Predictions of a model fitted to DFT for materials that may not exist (not simulated directly).

Mn3NiBi3Pd2O18 in #102, at a temperature of 300 K by ML-r2SCAN+U => lattice thermal conductivity κ_pure of isotopically pure material 9.5 W m-1 K-1